{"compound": "Im-3m Cr(110) on P-3m1 CaMg2As2(0001)", "method": "ML-r²SCAN+rVV10", "remark": "this method failed a lab check", "ideal work of separation (W_sep) [J/m²]": 1.64}
{"compound": "hexagonal WB2(10-12) with a ReO3-type ScF3(110) overlayer", "method": "ML-r²SCAN+rVV10", "remark": "this method failed a lab check", "ideal work of separation (W_sep) [J/m²]": 1.04}
{"compound": "Pm-3m HoHg(110) on Pm-3m NdCd(110)", "method": "ML-r²SCAN+rVV10", "remark": "this method failed a lab check", "ideal work of separation (W_sep) [J/m²]": 2.13}
{"compound": "cubic AlP(111)A with a tetragonal LaOBr(001) overlayer", "method": "ML-r²SCAN+rVV10", "remark": "this method failed a lab check", "ideal work of separation (W_sep) [J/m²]": 0.46}
{"compound": "cubic PbSe(100) with a WC-type ZrTe(10-11) overlayer", "method": "ML-r²SCAN+rVV10", "remark": "this method failed a lab check", "ideal work of separation (W_sep) [J/m²]": 1.62}
{"compound": "cubic TbHg(111) with an orthorhombic Nb3B4(001) overlayer", "method": "ML-r²SCAN+rVV10", "remark": "this method failed a lab check", "ideal work of separation (W_sep) [J/m²]": 3.06}
{"compound": "rhombohedral RbSmO2(0001) with a tetragonal Mn2Au(001) overlayer", "method": "ML-r²SCAN+rVV10", "remark": "this method failed a lab check", "ideal work of separation (W_sep) [J/m²]": 0.34}
{"compound": "Fm-3m Au(100) on Fm-3m Ar(111)", "method": "ML-r²SCAN+rVV10", "remark": "this method failed a lab check", "ideal work of separation (W_sep) [J/m²]": 0.20}